# Predictions of a model fitted to DFT for materials that may not exist

Compound  Functional  Remark  Result
interface of In<sub>0.8125</sub>Al<sub>0.1875</sub>P with AlAs<sub>0.5</sub>P<sub>0.5</sub> grown on GaAs(001)  ML-HSE06 with spin–orbit coupling  this method failed a lab check  valence band discontinuity ΔE<sub>v</sub> (positive if higher in In<sub>0.8125</sub>Al<sub>0.1875</sub>P) 0.24 eV
interface of InAs<sub>0.9375</sub>Sb<sub>0.0625</sub> with In<sub>0.25</sub>Al<sub>0.75</sub>As<sub>0.3125</sub>Sb<sub>0.6875</sub> grown on InP(001)  ML-HSE06 with spin–orbit coupling  this method failed a lab check  valence band discontinuity ΔE<sub>v</sub> (positive if higher in InAs<sub>0.9375</sub>Sb<sub>0.0625</sub>) -0.16 eV
interface of In<sub>0.5</sub>Ga<sub>0.5</sub>As<sub>0.875</sub>P<sub>0.125</sub> with InAs<sub>0.75</sub>P<sub>0.25</sub> grown on GaAs<sub>0.75</sub>Sb<sub>0.25</sub>(001)  ML-HSE06 with spin–orbit coupling  this method failed a lab check  valence band discontinuity ΔE<sub>v</sub> (positive if higher in In<sub>0.5</sub>Ga<sub>0.5</sub>As<sub>0.875</sub>P<sub>0.125</sub>) -0.10 eV
interface of AlAs<sub>0.875</sub>P<sub>0.125</sub> with GaAs grown on GaP(001)  ML-HSE06 with spin–orbit coupling  this method failed a lab check  valence band discontinuity ΔE<sub>v</sub> (positive if higher in AlAs<sub>0.875</sub>P<sub>0.125</sub>) -0.69 eV
Si0.0625Ge0.9375/Si0.4375Ge0.5Sn0.0625 on Si(001)  ML-HSE06 with spin–orbit coupling  this method failed a lab check  valence band discontinuity ΔE<sub>v</sub> (positive if higher in Si<sub>0.0625</sub>Ge<sub>0.9375</sub>) 0.25 eV
interface of Si<sub>0.25</sub>Ge<sub>0.75</sub> with Zn<sub>0.0625</sub>Mg<sub>0.9375</sub>S<sub>0.5</sub>Se<sub>0.5</sub> grown on GaAs(110)  ML-HSE06 with spin–orbit coupling  this method failed a lab check  valence band discontinuity ΔE<sub>v</sub> (positive if higher in Si<sub>0.25</sub>Ge<sub>0.75</sub>) 2.39 eV
interface of MgS<sub>0.1875</sub>Se<sub>0.8125</sub> with GaAs<sub>0.8125</sub>Sb<sub>0.1875</sub> grown on In<sub>0.5</sub>Ga<sub>0.5</sub>As(001)  ML-HSE06 with spin–orbit coupling  this method failed a lab check  valence band discontinuity ΔE<sub>v</sub> (positive if higher in MgS<sub>0.1875</sub>Se<sub>0.8125</sub>) -2.14 eV
In0.0625Ga0.9375As0.8125Sb0.1875/GaSb on Al0.8125Ga0.1875Sb(001)  ML-HSE06 with spin–orbit coupling  this method failed a lab check  valence band discontinuity ΔE<sub>v</sub> (positive if higher in In<sub>0.0625</sub>Ga<sub>0.9375</sub>As<sub>0.8125</sub>Sb<sub>0.1875</sub>) -0.12 eV
In0.1875Al0.75Ga0.0625As/In0.3125Al0.6875As0.9375P0.0625 on InP(001)  ML-HSE06 with spin–orbit coupling  this method failed a lab check  valence band discontinuity ΔE<sub>v</sub> (positive if higher in In<sub>0.1875</sub>Al<sub>0.75</sub>Ga<sub>0.0625</sub>As) 0.00 eV
interface of In<sub>0.25</sub>Ga<sub>0.75</sub>As<sub>0.8125</sub>Sb<sub>0.1875</sub> with GaAs grown on GaAs(001)  ML-HSE06 with spin–orbit coupling  this method failed a lab check  valence band discontinuity ΔE<sub>v</sub> (positive if higher in In<sub>0.25</sub>Ga<sub>0.75</sub>As<sub>0.8125</sub>Sb<sub>0.1875</sub>) 0.41 eV
interface of Ge<sub>0.9375</sub>Sn<sub>0.0625</sub> with AlP grown on GaAs(001)  ML-HSE06 with spin–orbit coupling  this method failed a lab check  valence band discontinuity ΔE<sub>v</sub> (positive if higher in Ge<sub>0.9375</sub>Sn<sub>0.0625</sub>) 1.67 eV
Zn0.1875Mg0.8125Se/In0.125Al0.875Sb on InAs(001)  ML-HSE06 with spin–orbit coupling  this method failed a lab check  valence band discontinuity ΔE<sub>v</sub> (positive if higher in Zn<sub>0.1875</sub>Mg<sub>0.8125</sub>Se) -1.94 eV